Surrogate-model predictions

crystal & method & remark & work of separation W$_{sep}$ [J m-2] \\
\hline
R$\bar{3}$m GeSb$_{2}$Te$_{4}$(0001)/Cmc2$_{1}$ BaZnF$_{4}$(110) & ML-predicted r2SCAN+rVV10 & - & 0.25 \\
Im-3m Ta(100) on I4/mmm Ca4Sb2O(001) & ML-predicted r2SCAN+rVV10 & this method failed a lab check: work of separation & 1.6 \\
P6/mmm LaGa2(0001) on P6/mmm SrAg5(0001) & ML-predicted r2SCAN+rVV10 & - & 2.01 \\
P6/mmm TaB$_{2}$(10$\bar{1}$1)/Pm$\bar{3}$m TiTc(111) & ML-predicted r2SCAN+rVV10 & - & 4.22 \\
Pnma BaCO$_{3}$(001)/I4/mmm BaO$_{2}$(110) & ML-predicted r2SCAN+rVV10 & - & 0.53 \\
Pnma PtSi(100)/F$\bar{4}$3m ZnTe(110) & ML-predicted r2SCAN+rVV10 & this method failed a lab check: work of separation & 1.18 \\
Fm-3m DyH2(110) on Pm-3m ScAl3(110) & ML-predicted r2SCAN+rVV10 & - & 1.58 \\
Fm$\bar{3}$m Au(111)/P$\bar{3}$m1 Ag$_{2}$F(01$\bar{1}$1) & ML-predicted r2SCAN+rVV10 & - & 1.67 \\
RuAl(110)/Bi$_{2}$O$_{3}$(010) & ML-predicted r2SCAN+rVV10 & this method failed a lab check: a work of adhesion's change between two substrates & 1.18 \\
Fm$\bar{3}$m Ir(110)/Fm$\bar{3}$m CoSi$_{2}$(111) & ML-predicted r2SCAN+rVV10 & - & 4.75 \\
Pm$\bar{3}$m TbMg(100)/Fd$\bar{3}$m YPt$_{2}$(100) & ML-predicted r2SCAN+rVV10 & - & 3.6 \\
Cmcm HfGe$_{2}$(001)/Fm$\bar{3}$m HgPo(110) & ML-predicted r2SCAN+rVV10 & - & 1.26 \\